Surrogate-model predictions

When P-3m1 Ag2F(01-11) on Fm-3m Al(111) is calculated with ML-r2SCAN+rVV10, the work of separation W_sep is 2 J/m². We ran ML-r2SCAN+rVV10 on a TaS2(0001) [P6_3/mmc]/CdGeAs2(110) [I-42d] stack (remark: this method failed a lab check: work of separation) and found that its work of separation W_sep is 0.34 J/m². When Im-3m Mo(100) on I4/mmm Pr2O2Te(101) is calculated with ML-r2SCAN+rVV10 (remark: this method failed a lab check: work of separation), the work of separation W_sep is 1.69 J/m². When Cmcm TaB(010) on R3m NiS(10-11) is calculated with ML-r2SCAN+rVV10, the work of separation W_sep is 4.01 J/m². When a CoSi2(110) [Fm-3m]/MnSe(100) [Fm-3m] stack is calculated with ML-r2SCAN+rVV10 (remark: this method failed a lab check: work of separation), the work of separation W_sep is 1.33 J/m². When a TaSb2(001) [C2/m]/SrSb2O6(10-11) [P-31m] stack is calculated with ML-r2SCAN+rVV10 (remark: this method failed a lab check: work of separation), the work of separation W_sep is 3.07 J/m². We ran ML-r2SCAN+rVV10 on a Sr2Nb2O7(010) [Cmc2_1]/CsPbBr3(100) [Pm-3m] stack and found that its work of separation W_sep is 0.48 J/m². When an YSi(010) [Cmcm]/LiNbO3(11-20) [R3c] stack is calculated with ML-r2SCAN+rVV10 (remark: this method failed a lab check: work of separation), the work of separation W_sep is 1.62 J/m². We ran ML-r2SCAN+rVV10 on a WP2(010) [Cmc2_1]/Te(10-10) [P3_121] stack (remark: this method failed a lab check: work of separation) and found that its work of separation W_sep is 0.34 J/m². We ran ML-r2SCAN+rVV10 on a BaAg2(011) [Imma]/MoO2(101) [P4_2/mnm] stack and found that its work of separation W_sep is 1.55 J/m². We ran ML-r2SCAN+rVV10 on a Cs(110) [Im-3m]/Pd3B(001) [Pnma] stack and found that its work of separation W_sep is 1.23 J/m². We ran ML-r2SCAN+rVV10 on a Mo3B2(110) [P4/mbm]/Pm(0001) [P6_3/mmc] stack and found that its work of separation W_sep is 3.69 J/m².